According to ML-r2SCAN, N in Al at 750 K has a free energy of segregation to grain boundaries of -0.33 eV. At the ML-r2SCAN level, Ca in Rh at 850 K shows a free energy of segregation to grain boundaries of -1.18 eV. According to ML-r2SCAN, Cr in the Ag matrix (T = 550 K) has a free energy of segregation to grain boundaries of -0.04 eV. At the ML-r2SCAN level, Cd in the Ni matrix (T = 600 K) shows a free energy of segregation to grain boundaries of -0.73 eV. At the ML-r2SCAN level, Se in the Ag matrix (T = 800 K) shows a free energy of segregation to grain boundaries of -0.31 eV. According to ML-r2SCAN, Hg in the Ni matrix (T = 500 K) has a free energy of segregation to grain boundaries of -0.81 eV. At the ML-r2SCAN level, the Y impurity in HCP Co at T = 650 K shows a free energy of segregation to grain boundaries of -1.37 eV. At the ML-r2SCAN level, Li in the Al matrix (T = 550 K) shows a free energy of segregation to grain boundaries of -0.22 eV.